Output of a DFT surrogate for materials that may not exist

ML-DFT-r2SCAN gives trigonal Hg1 Mg3 Te4 (11-21) (space group P321, #150) an ionization energy of 5.69 eV.
ML-DFT-r2SCAN predicts that orthorhombic Ga2 Mn1 Nb6 (102) (space group Fmmm, #69) has a surface energy of 2.26 J/m2.
ML-DFT-r2SCAN predicts that tetragonal La11 Ni4 Zn9 (space group P-4n2, #118) has a plasma frequency of 2.05 eV.
ML-r²SCAN+rVV10 with HSE06 band edges gives a film of rhombohedral RbIO3 (11-20) on rhombohedral CuRhO2 (10-14) a valence offset (film less substrate) of -1.67 eV.
ML-DFT-r2SCAN predicts that orthorhombic Bi1 F4 K1 (013) (space group Pnma, #62) has a surface energy of 0.36 J/m2.
ML-r²SCAN+rVV10 on a learned potential's paths gives V_Au migration in rhombohedral Au1 La2 Rb3 S4 (space group R-3m, #166) (ion charge: 1, path: the easiest) a migration barrier of 1.30 eV.
ML-r²SCAN+rVV10 predicts that monoclinic Hg1 K1 O1 (space group C2/m, #12) has a mean electron mass of 0.72 m_e.
ML-r²SCAN+rVV10 predicts that orthorhombic Ba4 N1 Te2 (space group Fmm2, #42) has a plasma frequency of 1.48 eV.
ML-r²SCAN+rVV10 gives a bcc K (110)/orthorhombic Cu3Ge (001) junction (remark: this method failed a lab check) a work of separation of 1.05 J/m².
ML-DFT-HSE06 predicts that cubic F3 Hg1 K1 (100) (space group Pm-3m, #221) (from the bulk band edges) has an ionization energy of 6.58 eV.
ML-DFT-r2SCAN gives monoclinic Fe2 Ge1 O5 (space group C2/c, #15) an electronic permittivity of 5.48.
ML-r²SCAN+rVV10 with HSE06 band edges gives cubic LiZn (111) on top of cubic CaO (100) (remark: this method failed a lab check) an electron barrier of 1.80 eV.
ML-DFT-r2SCAN gives an amorphous SiO2–HfO2 dielectric stack incorporating a layer of Ho–Al–O with cation fractions of 75% Ho and 25% Al (remark: a learned potential made the glass; this method failed a lab check; the HfO2 is largely crystalline) a threshold shift of -0.263 V.
ML-DFT-r2SCAN gives the (20-1) surface of Sc5O6 (space group C2/m) a work function of 3.13 eV.
ML-DFT-r2SCAN predicts that the (010) surface of ZnVSCl5 (space group P-1) has a surface energy of 0.06 J/m2.
ML-DFT-r2SCAN predicts that hexagonal F1 O2 Y1 (space group P6_3/mmc, #194) has a mean lattice thermal conductivity with one isotope of each element at 300 K by the Boltzmann equation in r2SCAN of 7.4 W/(m K).
ML-r²SCAN+rVV10 with HSE06 band edges gives P-3m1 Ba5Nb4O15(0001) on P63mc GaP(11-20) a valence offset (film less substrate) of -1.43 eV.
ML-DFT-PBEsol gives Er6V3In3Te5 (space group R-3m) a phonon-limited resistivity at 300 K of 132 μΩ cm.
ML-DFT-r2SCAN predicts that tetragonal Al8 Cu1 La1 Pd10 Sr2 (space group P4mm, #99) has a plasma frequency of 4.62 eV.
ML-DFT-r2SCAN gives paired Cu-on-Nb and Nb-on-Cu antisites in cubic Cu3 Nb1 Te4 (space group P-43m, #215) (charge: 0) an energy to exchange two nearby atoms of 2.68 eV.
ML-r²SCAN with HSE06 band edges gives a F interstitial in zincblende magnesium telluride (optimal growth conditions for forming the defect) (remark: further charges may be stable) a formation energy with Fermi level in mid gap of 0.80 eV.
ML-DFT-r2SCAN predicts that amorphous Ge-S-Te-Sb (24 at.% S, 16 at.% Te and 11 at.% Sb, balance Ge) (remark: a learned potential made the glass) has a static dielectric constant of 25.6.
ML-DFT-r2SCAN gives triclinic O23 Sc16 (space group P1, #1) a shear modulus of 86 GPa.
ML-DFT-r2SCAN predicts that tetragonal Se4 Si1 Sn1 (121) (space group I-4, #82) has a surface energy of 0.45 J/m2.